Estimates, from a fitted model

Columns: ML-estimated volume per atom [Å³ per atom]; ML-estimated polycrystalline Young's modulus [GPa]; ML-estimated Debye temperature [kelvin]; ML-estimated H_V [GPa]
NdB12 | 8.3 444 995 34
Gd3RuC4 | 14.7 183 377 10
MnSbH7CNO5 | 10.2 34.7 313 1.5
SnHg9As4Br10 | 29 23.7 122 0.63
SnPIr | 17.8 228 346 10
Pb3SrSb2O9 | 15.2 95 284 4.2
Cu5P3ClO12 | 11.9 102 438 6.2
BIO2Br4 | 26 15.7 132 1.4
Cs3Ni8Te6 | 24 41.3 163 2.7
BiBe2B5O11 | 10.3 129 542 10
KNbSnW2O10 | 14.7 92 317 5.6
Al3Cu9(OH)19Cl8 | 11.0 61 384 3.4
BaLi2FeAs2O8 | 12.7 84 382 3.4
monoclinic Mn3P4H2Pb2S16 (space group P2_1/c, #14) | 21 40.7 235 1.7
Ag2TiGeS5 | 21 51 238 2.3
hexagonal KCrF4 (space group P-62m, #189) | 14.5 72 391 3.4
LaMnZn | 22 57 203 2.6
Er7H4HgI2S3 | 21 83 224 3.3
triclinic Zn3Pt3Se9NO4 (space group P1, #1) | 21 49.7 204 3.0
Eu5Si2As6 | 26 73 231 4.1
Rb2TiGeO5 | 16.3 84 355 4.8
LaSnNiH | 17.7 98 284 3.8
PrTePRu | 22 116 276 5.0
BPt0.8P0.2 | 10.9 197 303 12
Cr2SiS2.4O1.6 | 16.3 89 372 5.4
Y3SnC | 23 163 375 6.0
YbHMoO5 | 12.4 108 363 5.9
ZrH7CCs4F5 | 17.9 20.7 181 1.3
orthorhombic CuKO4Y2 (space group Cmcm, #63) | 14.9 129 415 5.9
rhombohedral LuH3Si3O6 (space group R-3c, #167) | 13.0 63 375 4.9
NaZn4PN6O22 | 12.7 31.5 294 1.2
monoclinic Be0.06Pd0.94Bi2F8 (space group P2_1/c, #14) | 15.0 45.8 219 2.2